Approximate values from a learned model for materials that may not exist:

With ML-r2SCAN+rVV10 with HSE06 band edges, we obtain for the interface between Ni (111) and CaF₂ (111) (fluorite type) an electron injection barrier of 3.82 eV.

With ML-r2SCAN+rVV10 with HSE06 band edges, we obtain for Si₃Ge (110) [P-4m2] [diamond structure (100)] with a Sm₂O₂S (0001) [P-3m1] overlayer (remark: 4f levels left out) a barrier height for holes going from the film to the substrate of -2.52 eV.